Mg12Fe3GaSe16 in R3m | ML-HSEsol | density: 3.8 g/cm³
RbBaAgTe2 in I-4m2 | ML-r2SCAN+rVV10 | density: 5.3 g/cm³